Machine-learning estimates, not calculations

Compound  Theory  Remark  Result
film of B2 TbMg (110) on kagome CoSn (20-21)  ML-predicted r2SCAN+rVV10  -  interface separation energy 2.35 J m-2
film of cubic PtSn2 (111) on rhombohedral Ti8C5 (0001)  ML-predicted r2SCAN+rVV10  -  interface separation energy 2.99 J m-2
film of hexagonal NbN (10-10) on tetragonal ZnF2 (110)  ML-predicted r2SCAN+rVV10  this method failed a lab check: work of separation  interface separation energy 0.96 J m-2
film of cubic LaNi2 (110) on monoclinic Nb2Se (001)  ML-predicted r2SCAN+rVV10  -  interface separation energy 2.02 J m-2
film of β-Ta2N (10-10) on rhombohedral NdAlO3 (10-14)  ML-predicted r2SCAN+rVV10  this method failed a lab check: work of separation  interface separation energy 2.32 J m-2
film of tetragonal InBi (001) on trigonal SrZn2P2 (0001)  ML-predicted r2SCAN+rVV10  this method failed a lab check: work of separation  interface separation energy 0.51 J m-2
P42/mnm TiO2(100) on Fm-3m NaH(100)  ML-predicted r2SCAN+rVV10  -  interface separation energy 0.38 J m-2
film of hexagonal ScB2 (11-20) on tetragonal Cu2WS4 (001)  ML-predicted r2SCAN+rVV10  this method failed a lab check: work of separation  interface separation energy 1.19 J m-2
film of CsCl-type SmRh (100) on β′-TaRu (101)  ML-predicted r2SCAN+rVV10  -  interface separation energy 4.31 J m-2
film of C15 ZrW2 (110) on tetragonal WO3 (001)  ML-predicted r2SCAN+rVV10  this method failed a lab check: work of separation  interface separation energy 2.58 J m-2
Cmcm YSi(001) on P63/mmc Tc(10-11)  ML-predicted r2SCAN+rVV10  -  interface separation energy 3.41 J m-2
CuPd (110)/LaB6 (111) stack  ML-predicted r2SCAN+rVV10  this method has passed no lab check, and failed one on pairs that react  work of interfacial separation per unit area 2.36 J m-2
P63/mmc Ti3Al(0001) on Pm-3m HfIr3(111)  ML-predicted r2SCAN+rVV10  -  interface separation energy 5.79 J m-2
film of TaN (10-11) [P-62m] on hexagonal Nb5N6 (10-10)  ML-predicted r2SCAN+rVV10  -  interface separation energy 3.66 J m-2
film of orthorhombic Co2Si (101) on orthorhombic Ag2BaSnS4 (100)  ML-predicted r2SCAN+rVV10  this method failed a lab check: work of separation  interface separation energy 2.06 J m-2
film of C15 MgCu2 (111) on orthorhombic Ag5SbS4 (110)  ML-predicted r2SCAN+rVV10  this method failed a lab check: work of separation  interface separation energy 1.93 J m-2